Approximate values from a learned model for materials that may not exist:

[ML-r2SCAN+rVV10 with HSE06 band edges] fcc Rh(100) on cubic C(110) (remark: this method failed a lab check): n-SBH = 4.2 eV
[ML-r2SCAN+rVV10 with HSE06 band edges] β′-NbRu(101) on antiperovskite K3AuO(110) (remark: this method failed a lab check): n-SBH = 0.5 eV
[ML-r2SCAN+rVV10 with HSE06 band edges] hexagonal Ti(0001) on cubic CaS(100) (remark: this method failed a lab check): n-SBH = 0.2 eV
[ML-r2SCAN+rVV10 with HSE06 band edges] hexagonal Cd(10-10) on cubic CdTe(100) (remark: this method failed a lab check): n-SBH = 0.4 eV
[ML-r2SCAN+rVV10 with HSE06 band edges] Pm-3n Nb3Sn(110) on P6322 CaTa4O11(11-20) (remark: this method failed a lab check): n-SBH = 0.8 eV
[ML-r2SCAN+rVV10 with HSE06 band edges] D0a TaNi3(001) on cubic BaZrO3(100) (remark: this method failed a lab check): n-SBH = 1.3 eV
[ML-r2SCAN+rVV10 with HSE06 band edges] orthorhombic W2C(101) on trigonal ZrS2(0001) (remark: this method failed a lab check): n-SBH = 0.2 eV
[ML-r2SCAN+rVV10 with HSE06 band edges] I4/mmm Pt2Si(112) on Pnnm RuSb2(110) (remark: this method failed a lab check): n-SBH = -0.1 eV
[ML-r2SCAN+rVV10 with HSE06 band edges] C15 HfMo2(111) on sillenite Bi12GeO20(110) (remark: this method failed a lab check): n-SBH = 1.1 eV
[ML-r2SCAN+rVV10 with HSE06 band edges] rutile IrO2(101) on rhombohedral KErS2(10-14) (remark: this method failed a lab check; 4f levels left out): n-SBH = 1.9 eV
[ML-r2SCAN+rVV10 with HSE06 band edges] P4/mmm MnIr(101) on R-3m RbLaO2(10-11) (remark: this method failed a lab check): n-SBH = 2.1 eV
[ML-r2SCAN+rVV10 with HSE06 band edges] tetragonal TiAlN2(001) [rock salt (100)] on cubic ScNiBi(110) (remark: this method failed a lab check): n-SBH = 0.3 eV
[ML-r2SCAN+rVV10 with HSE06 band edges] cubic BaMoO3(100) on hexagonal AlN(0001)A (remark: this method failed a lab check): n-SBH = 2.7 eV
[ML-r2SCAN+rVV10 with HSE06 band edges] orthorhombic Cu2SnTe3(010) on β-NaN3(11-20) (remark: this method failed a lab check): n-SBH = 3.1 eV
[ML-r2SCAN+rVV10 with HSE06 band edges] P63/mmc Ru(0001) on F-43m GaAs(110) (remark: this method failed a lab check): n-SBH = 0.4 eV
[ML-r2SCAN+rVV10 with HSE06 band edges] CrB-type TaB(111) on rock-salt CdO(100), fit 2 (remark: this method failed a lab check): n-SBH = -1.0 eV
[ML-r2SCAN+rVV10 with HSE06 band edges] Fm-3m ZrN(100) on Pm-3m SrZrO3(100) (remark: this method failed a lab check): n-SBH = 0.4 eV
[ML-r2SCAN+rVV10 with HSE06 band edges] tetragonal Hf2Ge(211) on rhombohedral BaTiF6(11-20) (remark: this method failed a lab check): n-SBH = 0.5 eV
[ML-r2SCAN+rVV10 with HSE06 band edges] tetragonal Ni3P(110) on hexagonal AlN(0001)B, fit 3 (remark: this method failed a lab check): n-SBH = 3.0 eV
[ML-r2SCAN+rVV10 with HSE06 band edges] bcc Mo(100) on tetragonal Cu2HgSiTe4(001) (remark: this method failed a lab check): n-SBH = 0.5 eV
[ML-r2SCAN+rVV10 with HSE06 band edges] CsCl-type NdHg(110) on cubic TiPtGe(110) (remark: this method failed a lab check; 4f levels left out): n-SBH = 0.9 eV
[ML-r2SCAN+rVV10 with HSE06 band edges] Fm-3m NbC(100) on R-3m CuAlO2(01-12) (remark: this method failed a lab check): n-SBH = 1.3 eV
[ML-r2SCAN+rVV10 with HSE06 band edges] L12 Ni3Si(110) on rhombohedral CaCN2(01-12) (remark: this method failed a lab check): n-SBH = 2.4 eV
[ML-r2SCAN+rVV10 with HSE06 band edges] cubic TbHg(100) on tetragonal SnF4(001) (remark: this method failed a lab check; 4f levels left out): n-SBH = -0.1 eV